ErHP<sub>4</sub>O<sub>12</sub> (space group P2<sub>1</sub>/c) was studied in ML-r²SCAN, where its shear modulus equals 36.6 GPa.
Ba<sub>2</sub>ScZn<sub>6</sub>Ga<sub>4</sub>Rh<sub>3</sub> (space group R3m) was studied in ML-r²SCAN, where its shear modulus equals 30.0 GPa.
Sc<sub>8</sub>P<sub>3</sub>NS<sub>4</sub> (space group R-3m) was studied in ML-DFT-LDA, where its shear modulus equals 80 GPa.
Within ML-r²SCAN, Sr<sub>2</sub>Al<sub>7</sub>Cr<sub>3</sub>Ga<sub>3</sub>Co<sub>2</sub> (space group P-4m2) is found to have a shear modulus of 55 GPa.